ZnTiO3 [R-3c] / ML-r²SCAN / hole eff. mass (c direction): 1.83 m_e
AgZnInS3 [Cm] / ML-r²SCAN / hole eff. mass (c direction): 1.68 m_e
monoclinic MgLiCsO2 [P21/c, monoclinic] / ML-r2SCAN+rVV10 / hole eff. mass (c direction): 3.9 m_e
tetragonal CdTl2I2F2 [I4/mmm, tetragonal] / ML-r2SCAN+rVV10 / hole eff. mass (c direction): 3.1 m_e
orthorhombic CuK2Cl3 [Pnma, orthorhombic] / ML-r2SCAN+rVV10 / hole eff. mass (c direction): 19.5 m_e
trigonal RbK3Te2O8 [P-3m1, trigonal] / ML-r²SCAN / hole eff. mass (c direction): 9.9 m_e
monoclinic Sn4Cr3CeF28 [P2/c, monoclinic] / ML-r2SCAN+U+rVV10 / hole eff. mass (c direction): 25.0 m_e
triclinic NbScAsO6 [P-1, triclinic] / ML-r2SCAN+U / hole eff. mass (c direction): 3.4 m_e
trigonal V2GaBiO8 [P-3m1, trigonal] / ML-r²SCAN / hole eff. mass (c direction): 2.83 m_e
hexagonal Ca3Na3Sb2As [P-62m, hexagonal] / ML-r2SCAN+rVV10 / hole eff. mass (c direction): 0.181 m_e
orthorhombic SbAsS3 [Pnma, orthorhombic] / ML-r2SCAN+rVV10 / hole eff. mass (c direction): 1.63 m_e
Ga(IO3)3 [R-3] / ML-r2SCAN+rVV10 / hole eff. mass (c direction): 6.8 m_e
monoclinic V4SnO12 [C2/c, monoclinic] / ML-r²SCAN / hole eff. mass (c direction): 5.8 m_e
rhombohedral Mn2Li2O3 [R-3m, rhombohedral] / ML-r²SCAN / hole eff. mass (c direction): 6.5 m_e
orthorhombic LiBH3Cl [Cmc21, orthorhombic] / ML-r2SCAN+rVV10 / hole eff. mass (c direction): 3.2 m_e
Ag2PtF8 [C2/m] / ML-r²SCAN / hole eff. mass (c direction): 2.28 m_e
Be3Zn2HgSe5S [Pmc21] / ML-r²SCAN / hole eff. mass (c direction): 1.67 m_e
hexagonal Sc2Se3O9 [P63/m, hexagonal] / ML-r²SCAN / hole eff. mass (c direction): 6.3 m_e
rhombohedral Pt3Sr2O8 [R-3m, rhombohedral] / ML-r²SCAN / hole eff. mass (c direction): 2.04 m_e
hexagonal InCoDy3S7 [P63, hexagonal] / ML-r²SCAN / hole eff. mass (c direction): 2.32 m_e
orthorhombic C4H7InO5 [Cmcm, orthorhombic] / ML-r2SCAN+rVV10 / hole eff. mass (c direction): 3.9 m_e
triclinic Sn2H6CuO2PS2 [P-1, triclinic] / ML-r2SCAN+rVV10 / hole eff. mass (c direction): 1.20 m_e
tetragonal CaTeO4 [I41/a, tetragonal] / ML-r²SCAN / hole eff. mass (c direction): 10.3 m_e
orthorhombic Ga2CaO4 [Pnma, orthorhombic] / ML-r²SCAN / hole eff. mass (c direction): 4.2 m_e